| compound | symmetry | case | functional | remark | result |
|---|---|---|---|---|---|
| interface of In₀.₅Al₀.₅P with In₀.₅₆₂₅Al₀.₃₁₂₅Ga₀.₁₂₅As on a (001) GaAs substrate | - | - | ML-HSE06 + SOC | this method failed a lab check | conduction band step from In₀.₅Al₀.₅P to In₀.₅₆₂₅Al₀.₃₁₂₅Ga₀.₁₂₅As -0.3 eV |
| amorphous Nb70La16As14 oxide | - | - | ML-r2SCAN+rVV10 | a learned potential made the glass | density (d) 4.7 g/cc |
| amorphous Sn59In20As17Si4 oxide | - | - | ML-r2SCAN+rVV10 | a learned potential made the glass | formation energy E_f -1.8 eV/atom |
| Al4V2CoPbSe2O14 | Pnma | - | ML-r2SCAN+U | without LO-TO splitting | top zone-centre optical mode 963 cm^-1 |
| (011) InAs₃O₆ surface | P2₁ | - | ML-r2SCAN | - | surface energy γ 0.3 J/m^2 |
| VGe₂ deposited on 3C-SiC(110) | - | - | ML-r2SCAN | - | specific interface energy γ_i 2.4 J/m^2 |
| monolayer PdSe2 on NiTe2 | - | - | ML-r2SCAN+rVV10 | - | unrelaxed W_sep 0.3 J/m^2 |
| SnInV₆ | Pm3̄ | - | ML-r2SCAN | - | unscreened plasma frequency 1.6 eV |
| HfH₂(112)/hexagonal MoS₂(0001) interface, lattice match 2 | - | - | ML-r2SCAN+rVV10 | this method failed a lab check | ideal work of separation (W_sep) 1.1 J/m^2 |
| SrHg(111) on an AlN(0001)B substrate, lattice match 4 | - | - | ML-r2SCAN+rVV10 with HSE06 band edges | this method failed a lab check | electron barrier height 2.6 eV |
| SnZn | P6₃/mmc | neutral tin-site vacancy (V(Sn)), tin-rich environment | ML-r2SCAN | - | energy of formation 0.8 eV |
| (101) Y₃Sb surface | I4̄ | - | ML-r2SCAN | - | surface energy γ 1.0 J/m^2 |